Zr5Ga5Ni3 in #55 by ML-r2SCAN, quasi-harmonic to first order → average linear CTE at room temperature (r2SCAN) 10.3 10⁻⁶/K
ordered Zr0.2Hf0.8C in #166 by ML-r2SCAN, quasi-harmonic to first order → average linear CTE at room temperature (r2SCAN) 5.6 10⁻⁶/K
Ni12Si3Sb in #229 by ML-r2SCAN, quasi-harmonic to first order → average linear CTE at room temperature (r2SCAN) 11.6 10⁻⁶/K
BaTi3Ga5 in #191 by ML-r²SCAN → αV/3 at room temperature 13.1 10⁻⁶/K
SrSnC in #11 by ML-r²SCAN → αV/3 at room temperature 13.0 10⁻⁶/K
Hf4ZnNi16Ge5 in #6 by ML-r²SCAN → αV/3 at room temperature 10.9 10⁻⁶/K
FeGa2Sn in #136 by ML-r²SCAN → αV/3 at room temperature 14.4 10⁻⁶/K
LaHf3Mg2GaO11 in Cm by ML-r2SCAN, quasi-harmonic to first order → average linear CTE at room temperature (r2SCAN) 7.4 10⁻⁶/K
Hf11Ti10Al2Ge3C2 in #35 by ML-r2SCAN, quasi-harmonic to first order → average linear CTE at room temperature (r2SCAN) 7.3 10⁻⁶/K
As3P3Se5S10 in #19 by ML-r²SCAN → αV/3 at room temperature 19.1 10⁻⁶/K
O4Cr3 in #139 by ML-r2SCAN+rVV10, quasi-harmonic to first order → average linear CTE at room temperature (r2SCAN) 5.9 10⁻⁶/K
Lu2NbIr5Pd in #62 by ML-r2SCAN, quasi-harmonic to first order → average linear CTE at room temperature (r2SCAN) 8.0 10⁻⁶/K